Properties predicted by machine learning for possibly hypothetical materials (not calculations).

ML-r²SCAN on a learned potential's paths run on As3La8NSe4 (R-3m, #166), migration of the nitrogen vacancy, path: the easiest finished: Em = 2.47 eV
ML-r²SCAN+rVV10 run on amorphous B74Li14Si12 oxide (remark: a learned potential made the glass) finished: Young's modulus of elasticity = 39.1 GPa
ML-r²SCAN with HSE06 band edges run on film of YIn3 on c-BN(001) (remark: this method failed a lab check) finished: electron injection barrier = 3.18 eV
ML-r²SCAN+rVV10 run on NaSbTe2 (P4/mmm), (113) surface finished: specific surface energy = 0.34 J/m^2
an ML model of the study of a defect (r²SCAN+rVV10, against HSE06's band edges) run on Al6As11In6Sb (P1, #1), hydrogen interstitial (H_i) (remark: further charges may be stable) finished: defect formation energy (DFE) with EF at the center of the band gap, under defect-favoring growth conditions = 1.81 eV
ML-r²SCAN, averaged at 300 K, over all directions run on Ga2HgI2O12Sr (P-31c, #163) finished: direction-averaged hole mass = 6.7 m0
ML-r²SCAN with HSE06's shift run on amorphous Al2O3-GeO2-SiO2 (35 mol% GeO2 and 19 mol% SiO2, balance Al2O3) (remark: a learned potential made the glass; this method failed a lab check) finished: estimated Tauc gap energy ET = 4.91 eV
ML-r2SCAN meta-GGA run on Si–Al–La–O glass (27.9 at.% Si, 4.8 at.% Al, 1.7 at.% La and 65.6 at.% O) (remark: a learned potential made the glass) finished: per-atom formation energy = -2.98 eV per atom
ML-r²SCAN+rVV10 run on Ag(111) on MgTiO3(10−14) (remark: this method failed a lab check) finished: work of separation W_sep = 0.69 J/m^2
ML-r2SCAN meta-GGA run on amorphous SiO2/HfO2 with an oxide layer of 50% Al and 50% Gd (remark: a learned potential made the glass; this method failed a lab check; the HfO2 is largely crystalline) finished: threshold voltage shift = -0.207 V
ML-r2SCAN meta-GGA run on YMg4Ge2 (Pnma) finished: estimated bandgap = 0.00 eV
an ML model of a dielectric-dependent hybrid with spin–orbit coupling run on junction between SrHfO3 and KTa0.75Nb0.25O3, (001) orientation, at the in-plane lattice constant of NaSbO3 (remark: this method failed a lab check) finished: hole barrier from SrHfO3 into KTa0.75Nb0.25O3 = 0.00 eV
ML-r²SCAN with HSE06's shift run on amorphous As19Ge8Se53Te20 (remark: a learned potential made the glass; this method failed a lab check) finished: estimated Tauc gap energy ET = 1.24 eV
ML-r2SCAN meta-GGA run on La2PdSn6 (I-42m, #121), (102) surface plane finished: work function Φ = 3.83 eV
ML-r2SCAN meta-GGA run on Cd2MgSe3 (Cc, #9) finished: ε(0) = 8.6
ML-HSE06 hybrid DFT run on Bi4INb3O16 (P1, #1) finished: estimated bandgap = 3.28 eV